Neither calculated nor measured, every value below is a machine-learned model's estimate of what the named method would find. Some random noise has been added.

At the ML-predicted HSE level, the binding energy (neutral pair from neutral constituents, energy cost of separating the pair) for the Co$_{\mathrm{Si}}$-Mg$_{\mathrm{Si}}$ complex in Si is 1.1 eV.
The entry for Br on Ge's site next to Sn on Ge's site in diamond-cubic Ge (Fd-3m) records the ML-predicted HSE binding energy (positive if they attract) (between neutral defects) as 0.8 eV.
We report the ML-predicted HSE E_bind for neutral defects (isolated defects minus complex) for B on Ge's site next to Sn on Ge's site in diamond-cubic Ge (Fd-3m) as about 0.1 eV.
With ML-predicted HSE, the binding energy (neutral defects, energy cost of separating the pair) for Pd on Ge's site next to interstitial Cr in zinc-blende SiGe (F-43m, an ordered alloy) is 1.7 eV.
The ML-predicted HSE prediction for the sequential binding energy (energy with which the preformed neutral cluster holds one further neutral interstitial) of one C atom in an interstitial position trapped by a vacancy whose nearest neighbours include four Te in diamond-cubic Ge (Fd-3m) is 0.91 eV.
In ML-predicted HSE, the pair binding energy (neutral defects, > 0 is attractive) associated with a phosphorus atom occupying a silicon lattice site neighboring interstitial hydrogen (P_Si–H_i) in zinc-blende SiGe (F-43m, cubic, an ordered alloy) is about 0.9 eV.
The sequential binding energy (energy with which the preformed neutral cluster holds one further neutral interstitial) obtained with ML-predicted HSE for Si-I containing the Nb interstitial attached to a vacancy decorated with one Ga on adjacent substitutional sites is about 3.0 eV.
If ML-predicted HSE is used for Br on Si's site next to interstitial O in zinc-blende SiGe (F-43m, an ordered alloy), the resulting binding energy of the complex (neutral defects, positive means attraction) is 1.16 eV.
As for Be(Si)-Ni(Si) in Si, the binding energy (positive if they attract) (between neutral defects) with ML-predicted HSE comes out at 0.4 eV.
The ML-predicted HSE pairing energy for neutral defects (energy cost of separating the pair) for the zirconium–barium complex (Zr_Si–Ba_Si) in zincblende Si0.5Ge0.5 (No. 216, ordered alloy) is 1.3 eV.
The ML-predicted HSE prediction for the sequential binding energy (energy with which the preformed neutral cluster holds one further neutral interstitial) of the defect in elemental silicon (Si) made by adding the Mn_i defect to a vacancy decorated with three C on adjacent substitutional sites is about 2.9 eV.
As for diamond cubic Si (Fd$\bar{3}$m) containing the Ti interstitial attached to a dopant-vacancy complex of composition Al3V, the sequential binding energy (energy with which the preformed neutral cluster holds one further neutral interstitial) with ML-predicted HSE comes out at 1.8 eV.
In the case of a vacant site bordered by one Zn and three Se in substitutional positions in α-Ge, the overall cluster binding energy (all species neutral, positive when more stable than the fully separated parts) from ML-predicted HSE is 7.8 eV.
Result for a vacancy decorated with one Se and three Be on adjacent substitutional sites in α-germanium (remark: all defects neutral), ML-predicted HSE level, total binding energy: 4.3 eV.
